{"formula": "ZGP (ZnGeP2)", "sg": "I-42d", "case": "V_P", "xc": "ML-r2SCAN with HSE06 band edges", "remark": "further charges may be stable", "E(-1/0) - E_VBM [eV]": 0.84}
{"formula": "orthorhombic dicalcium germanide", "case": "Rb_Ca", "xc": "ML-HSE", "remark": "further charges may be stable", "E(-1/0) - E_VBM [eV]": 0.00}
{"formula": "ZnSb2", "sg": "P21/c", "case": "Sn on Sb's site", "xc": "ML-r2SCAN with HSE06 band edges", "remark": "further charges may be stable", "E(-1/0) - E_VBM [eV]": 0.01}
{"formula": "Mg6SeS5", "sg": "C2/m", "case": "C_Se", "xc": "ML-r2SCAN with HSE06 band edges", "remark": "further charges may be stable", "E(-1/0) - E_VBM [eV]": 1.32}
{"formula": "Cu2Ga2Te3S", "sg": "C2", "case": "V_Cu", "xc": "ML-DD-RSH-CAM", "remark": "further charges may be stable", "E(-1/0) - E_VBM [eV]": 0.00}
{"formula": "Ba3As14", "sg": "P2_1/c", "case": "Se_As", "xc": "ML-r2SCAN+rVV10 with HSE06 band edges", "remark": "further charges may be stable", "E(-1/0) - E_VBM [eV]": 1.31}
{"formula": "TiO(SeO3)", "sg": "Pc", "case": "Se on Ti's site", "xc": "ML-DD-RSH-CAM", "remark": "further charges may be stable", "E(-1/0) - E_VBM [eV]": 3.74}
{"formula": "GaAl2P3", "sg": "Cc", "case": "Cr_Al", "xc": "ML-r2SCAN with HSE06 band edges", "remark": "further charges may be stable", "E(-1/0) - E_VBM [eV]": 1.52}
{"formula": "olivine-type calcium orthogermanate", "case": "Al_Ge", "xc": "ML-r2SCAN with HSE06 band edges", "remark": "further charges may be stable", "E(-1/0) - E_VBM [eV]": 1.96}
{"formula": "CsDyS4", "sg": "P4/nbm", "case": "As on S's site", "xc": "ML-HSE", "remark": "further charges may be stable; 4f levels left out", "E(-1/0) - E_VBM [eV]": 0.63}
{"formula": "Ba2BiInS5", "sg": "Cmc2_1", "case": "Zn_In", "xc": "ML-r2SCAN+rVV10 with HSE06 band edges", "remark": "further charges may be stable", "E(-1/0) - E_VBM [eV]": 0.27}
{"formula": "barium phosphide (Ba3P2)", "sg": "Ia-3", "case": "Ba_P", "xc": "ML-DD-RSH-CAM", "remark": "further charges may be stable", "E(-1/0) - E_VBM [eV]": 1.87}